| Crystal | Symmetry | Method | Remark | Predicted min. direct gap [eV] |
|---|---|---|---|---|
| Bi4O4IBr3 | P4mm, tetragonal | ML-r2SCAN+rVV10 | - | 2.23 |
| Er5Mg3As6P | P-1, triclinic | ML-r2SCAN+rVV10 | 4f levels left out | 0.90 |
| NOTT-400 (C16H8O10Sc2) | - | ML-HSE06 | - | 4.42 |
| SrSiTeO6 | P312 | ML-SCAN | - | 4.55 |
| As2Se3O11 | P2_1/c, monoclinic | ML-HSE06 | - | 4.95 |
| MgAl3GeO6(BO3) | Pnma, orthorhombic | ML-HSE06 | - | 6.09 |
| CdCr2(PO4)2 | P4/mcc, tetragonal | ML-r2SCAN+U | - | 1.92 |
| SbCl2H | P21/c | ML-HSE06 | - | 4.17 |
| K3Yb(PO4)2 | C2/m, monoclinic | ML-HSE06 | - | 4.29 |
| Na2LaNpTe4 | P2/m | ML-r2SCAN+rVV10 | - | 1.14 |
| ScTa3N6 | F-43m | ML-HSE06 | - | 1.76 |
| Cs5NaLaGeF13 | P2_1/m, monoclinic | ML-HSE06 | - | 7.50 |